Q: What does ML-r2SCAN give for intermetallic SmHf4Pd (101) in Pmma, No. 51?
A: The tensile surface stress averaged over directions is 1.53 N/m.

Task: estimate the ML-r2SCAN+rVV10 result for Sb9H18ClN in P21, No. 4.
Answer: bulk over shear modulus 2.13

Q: What does ML-r2SCAN+U give for the calcium aluminum chromium oxide Ca3Al4Cr2O12 in C2/m, No. 12?
A: The log moment slope with log volume is 0.12.

Q: What does ML-r2SCAN give for Zr3S4Ga2 in C2/m?
A: The states at Fermi level is 0.380 per eV per atom.